A fitted model's guesses for known or invented materials.

## LaLu0.25Al0.75O3/SrSn0.5Zr0.5O3 interface, coherently strained to (001)-oriented NaTaO3
an ML model of a dielectric-dependent hybrid + SOC results
remark: this method failed a lab check
electron barrier from the first layer into the second: 0.1 eV

## AgF5Li4 [C2/m]
ML-r²SCAN+rVV10 results
predicted band gap: 3.1 eV

## Al24Fe3Hf2Ni14Ta [Pmma], Va_Hf (q = 0) defect, Hf-rich
ML-r2SCAN meta-GGA results
formation energy: 2.4 eV

## OsAs2(101) covered by Ag2BaSnS4(001)
ML-r²SCAN+rVV10 results
remark: this method failed a lab check
work of separation: 1.1 J/m²

## Al3Sc(111)/IrO2(100)
ML-r²SCAN+rVV10 results
remark: this method failed a lab check
work of separation: 4.8 J/m²

## β-In0.5Al1.5O3/β-Ga1.5Al0.5O3 interface, coherently strained to (−201)-oriented β-Ga2O3
an ML model of a dielectric-dependent hybrid + SOC results
remark: this method failed a lab check
electron barrier from the first layer into the second: -0.7 eV

## LiTb16P15 [Im-3m], (100) surface
ML-r2SCAN meta-GGA results
surface energy: 0.8 J/m2

## In0.375Al0.1875Ga0.4375As/In0.1875Al0.8125As0.6875Sb0.3125 interface, coherently strained to (001)-oriented InP
ML-HSE06 + SOC results
remark: this method failed a lab check
hole barrier from the first layer into the second: 0.0 eV

## (100)-oriented barium chloride surface [I-42d]
ML-r²SCAN+rVV10 results
ionization energy: 7.1 eV

## La2Sn3Ge [P-6m2]
ML-r2SCAN meta-GGA results
plasma frequency: 4.4 eV

## CeCr(AsO4)2 [P-3]
ML-r²SCAN+U results
mean electron effective mass: 22 m_e

## O6Pb2SnTi [R3]
ML-r2SCAN meta-GGA results
hole mass: 1.2 m_e